ML-r2SCAN+rVV10 predicts that the (0001) surface of La3BeSbS7 (P63) has an E_surf of 0.62 J/m2.
ML-DFT-r2SCAN gives a (103) slab of Mg2SnGeN4 (I-4) an E_surf of 2.18 J/m2.
ML-r2SCAN+rVV10 predicts that tetragonal NbAs (101)/orthorhombic TlF3 (010) (remark: this method failed a lab check) has an interface separation energy of 3.55 J/m2.
ML-r2SCAN+rVV10 gives glassy Al0.37Ba0.34Ta0.29O1.62 (remark: a learned potential made the glass) a Young's modulus of 66 GPa.